Estimated by a model fitted to DFT

R-3m Bi(01-12) on P63/mcm Ta5N6(10-10) | surrogate r2SCAN+rVV10 | separation work: 2.09 J/m²
P63/mmc Lu(10-11) on P-6m2 TaN(10-11) | surrogate r2SCAN+rVV10 | separation work: 3.29 J/m²
I4/mcm Ni2B(101) on Fm-3m Cu(100) | surrogate r2SCAN+rVV10 | separation work: 3.9 J/m²
rhombohedral Bi4Se3(0001)/marcasite-type NiSb2(110) stack | surrogate r2SCAN+rVV10 | separation work: 0.92 J/m²
face-centered cubic Au(111)/orthorhombic RuAs2(001) stack | surrogate r2SCAN+rVV10 (remark: this method failed a lab check: work of separation) | separation work: 1.96 J/m²
α-W(110)/orthorhombic AuSn4(001) stack | surrogate r2SCAN+rVV10 | separation work: 2.78 J/m²
R-3m PdCoO2(0001) on Pnma CaTiO3(001) | surrogate r2SCAN+rVV10 (remark: this method failed a lab check: work of separation) | separation work: 1.9 J/m²
β-Co(111)/rhombohedral PdCoO2(01-12) stack | surrogate r2SCAN+rVV10 | separation work: 2.8 J/m²
film of Ir(111) on NaTaO3(001) | surrogate r2SCAN+rVV10 (remark: this method failed a lab check: a work of adhesion's change between two substrates) | ideal work of separation (W_sep): 1.03 J/m²
I41/amd CaCrO4(101) on Cmc21 Ag2GeS3(100) | surrogate r2SCAN+rVV10 | separation work: 0.33 J/m²
P-43m Cu3TaTe4(100) on Pm-3m KTaO3(110) | surrogate r2SCAN+rVV10 | separation work: 0.66 J/m²
cubic YH2(111)/orthorhombic SrZnO2(101) stack | surrogate r2SCAN+rVV10 (remark: this method failed a lab check: work of separation) | separation work: 1.13 J/m²
rhombohedral Bi3Se4(0001)/hexagonal Ta2GaC(0001) stack | surrogate r2SCAN+rVV10 | separation work: 3.08 J/m²
hexagonal ScB2(10-11)/orthorhombic perovskite GdGaO3(100) stack | surrogate r2SCAN+rVV10 (remark: this method failed a lab check: work of separation) | separation work: 2.11 J/m²
body-centered cubic Mo(110)/trigonal B2O3(01-11) stack | surrogate r2SCAN+rVV10 (remark: this method failed a lab check: work of separation) | separation work: 0.77 J/m²
Fm-3m LiH(100) on Fm-3m BaSe(100) | surrogate r2SCAN+rVV10 | separation work: 0.34 J/m²